Approximate values from a learned model for materials that may not exist (not simulated directly)

When zinc cobaltite (Pmmn, #59) is calculated with ML-GGA-PBEsol, the bulk modulus K is 206 GPa.
When HfO2(210) (polar orthorhombic hafnia type) covered by Pd(111) is calculated with ML-r2SCAN+rVV10 (remark: this method failed a lab check), the W_sep is 1.47 J/m^2.
We ran ML-r²SCAN on the (11-20) surface of Cu4S3 (P63/m) and found that its work function φ is 5.74 eV.
When the PbTe5Zr3 (101) surface (Pm, #6) is calculated with ML-RPBE, the energy of adsorption of CO (GGA-RPBE) is -1.05 eV.
When technetium in copper at 700 K is calculated with ML-r²SCAN, the Gibbs free energy of grain boundary segregation is -0.30 eV.
We ran ML-r2SCAN+rVV10 on Fm-3m Au(111) on Cmce Bi2TeO6(010) (remark: this method failed a lab check) and found that its W_sep is 0.96 J/m^2.
We ran ML-HSE on the lithium tetrachloroaluminate (011) surface (Pnma, #62) (from the bulk band edges) and found that its IP is 9.14 eV.
When CdHgOSe (R3m, #160) is calculated with ML-r2SCAN+rVV10, the shear modulus is 11.7 GPa.
We ran ML-r2SCAN+rVV10 with HSE06 band edges on ML PdS2 contacted by TiN(100) (remark: this method failed a lab check) and found that its n-type Schottky barrier height is 0.55 eV.
When YSe on Si(111) is calculated with ML-r2SCAN with HSE06 band edges (remark: this method failed a lab check), the n-type Schottky barrier height is 0.51 eV.
We ran ML-r2SCAN+rVV10 on the Ca5Hf4S13 (102) surface (I4/mmm, #139) (from the bulk band edges) and found that its IP is 5.49 eV.
We ran ML-r²SCAN on the As2BaO6 (2-1-12) surface (P-31m, #162) and found that its E_surf is 0.71 J/m^2.